Machine-learning estimates, not calculations

rhombohedral Bi(0001) on orthorhombic KCuO2(010) was studied in estimated r²SCAN+rVV10 (remark: this method failed a lab check: work of separation), where its ideal work of separation equals 0.18 J m⁻².

trigonal Ho2O2Se(0001) on orthorhombic Ag3PS4(010) was studied in estimated r²SCAN+rVV10, where its ideal work of separation equals 0.57 J m⁻².

hexagonal Zr(0001) on tetragonal TaO2(110) was studied in estimated r²SCAN+rVV10, where its ideal work of separation equals 3.25 J m⁻².

Within estimated r²SCAN+rVV10, fcc Cu(100) on orthorhombic Cr3C2(100) is found to have an ideal work of separation of 3.72 J m⁻².

hexagonal LaCu2(10-11) on cubic CoSi(100) was studied in estimated r²SCAN+rVV10, where its ideal work of separation equals 2.76 J m⁻².

Within estimated r²SCAN+rVV10, Pm-3n Nb3Pt(110) on Pmmn Cu3Al(100) is found to have an ideal work of separation of 3.67 J m⁻².

Within estimated r²SCAN+rVV10, the Si-ended RuSi(111)/Tl(0001) interface (remark: this method has passed no lab check, and failed one on pairs that react) is found to have an ideal work of separation of 1.34 J m⁻².

Within estimated r²SCAN+rVV10, the ZrC(110)/Ce(111) interface (remark: this method has passed no lab check, and failed one on pairs that react) is found to have an ideal work of separation of 3.72 J m⁻².

Nb(110) on NbSi2(0001) (C40 structure) was studied in estimated r²SCAN+rVV10 (remark: this method has passed no lab check, and failed one on pairs that react), where its ideal work of separation equals 4.57 J m⁻².

Fm-3m LiF(100) on F-43m CdS(100) was studied in estimated r²SCAN+rVV10, where its ideal work of separation equals 0.38 J m⁻².

Al(111) on LiF(110) (rock salt structure) was studied in estimated r²SCAN+rVV10 (remark: this method failed a lab check: a work of adhesion's change between two substrates), where its ideal work of separation equals 0.48 J m⁻².

the SrO(001)/Ca(111) interface was studied in estimated r²SCAN+rVV10 (remark: this method failed a lab check: a work of adhesion's change between two substrates), where its ideal work of separation equals 0.78 J m⁻².

P6/mmm SrPd5(0001) on F-43m CdTe(111)B was studied in estimated r²SCAN+rVV10 (remark: this method failed a lab check: work of separation), where its ideal work of separation equals 1.81 J m⁻².

Fm-3m PbS(100) on Pm-3m PbTiO3(100) was studied in estimated r²SCAN+rVV10, where its ideal work of separation equals 0.73 J m⁻².

Within estimated r²SCAN+rVV10, Pm-3m ScPd3(100) on Aem2 Ta3S2(010) is found to have an ideal work of separation of 1.58 J m⁻².

cubic ZrRu(110) on chalcopyrite AgInTe2(110) was studied in estimated r²SCAN+rVV10 (remark: this method failed a lab check: work of separation), where its ideal work of separation equals 1.98 J m⁻².

Within estimated r²SCAN+rVV10, hexagonal C(0001) on cubic RhSi(111) is found to have an ideal work of separation of 0.69 J m⁻².

rock-salt PaAs(100) on CrB-type TaB(010) was studied in estimated r²SCAN+rVV10, where its ideal work of separation equals 3.38 J m⁻².

monoclinic Nb2Se(001) on CaCu5-type ThIr5(11-21) was studied in estimated r²SCAN+rVV10, where its ideal work of separation equals 2.83 J m⁻².

Within estimated r²SCAN+rVV10, tetragonal CoPt(100) on cubic ZrOS(100) (remark: this method failed a lab check: work of separation) is found to have an ideal work of separation of 2.29 J m⁻².

hexagonal Ru7B3(10-10) on monoclinic Gd3BiO3(001) was studied in estimated r²SCAN+rVV10 (remark: this method failed a lab check: work of separation), where its ideal work of separation equals 2.25 J m⁻².

Within estimated r²SCAN+rVV10, hexagonal Sc5Si3(10-10) on orthorhombic SrNbO3(100) is found to have an ideal work of separation of 2.24 J m⁻².

orthorhombic PdGe(101) on tetragonal RbAgO(110) was studied in estimated r²SCAN+rVV10 (remark: this method failed a lab check: work of separation), where its ideal work of separation equals 0.57 J m⁻².

P4/mmm NbRu(110) on I4/mmm Ba2PbO4(001) was studied in estimated r²SCAN+rVV10 (remark: this method failed a lab check: work of separation), where its ideal work of separation equals 3.3 J m⁻².